These calculated values have been blurred a little, so none is exact.

The table lists the approximate r2SCAN (VASP, relaxed) E$_{seg}$ relative to the bulk for S substituting for Ge in plane 3 (site 6, 1 Ge and 3 Si neighbors) at the a-Ti$_{0.50}$(Si,Ge)0.50/Si$_{0.5}$Ge$_{0.5}$ interface, wide sample 7 as -1.23 eV.
What does approximate HSE06 give for the segregation energy from bulk Si$_{0.75}$Ge$_{0.25}$ of the Si$_{0.75}$Ge$_{0.25}$/Si(001) heterojunction with Tl on an interfacial Ge or Si site (impurity sheet density 1.69×10¹⁴ cm⁻²) (remark: the alloy is an ordered stand-in)? about 0.1 eV.
The segregation energy from bulk GaP obtained with approximate HSE06 for an interstitial fluorine impurity at the film-substrate interface of GaP on Si(001) (impurity sheet density 1.69×10¹⁴ cm⁻²) is -0.59 eV.
In the approximate r2SCAN description of Bi_As at the Al$_{0.25}$Ga$_{0.75}$As/GaAs(001) interface (impurity sheet density 1.56×10¹⁴ cm⁻²), the segregation energy from bulk GaAs is about 0.0 eV.
This section concerns migration of the hafnium interstitial in rutile TiO$_2$ (P4$_2$/mnm, +4 charge state) (remark: In r2SCAN a form with the displaced host atom further from the guest, or the host further rearranged, lies up to 0.6 eV below the lowest compact form), whose migration barrier ΔE$_m$ in all three dimensions (upper limit) in approximate r2SCAN is 1.43 eV.
Going by approximate r2SCAN with HSE06 band edges, the n-SBH for the MgIn/c-BN (110) interface (remark: this method failed its lab check) should be about 1.89 eV.
Method: approximate r2SCAN+rVV10 with HSE06 band edges; property: hole barrier from the film into the substrate; structure: a monoclinic XeF$_4$ (11-1)/hexagonal CdSe (10-10) heterostructure; value: about -4.3 eV.
Approximate HSE06 | N on O's site in wurtzite ZnO (P63mc) | metastable double donor level (2+/1+) above E$_v$ | about 0.35 eV
The migration barrier in all three dimensions for diffusion of the $\mathrm{F_{O}}$-$\mathrm{V_{O}}$ complex in bixbyite Y$_2$O$_3$ (Ia-3, +3 charge state) (remark: The guest and the vacancy have formal charges of one sign, so they may repel, and be kept together only by the definition), according to approximate HSE06, is 1.0 eV.
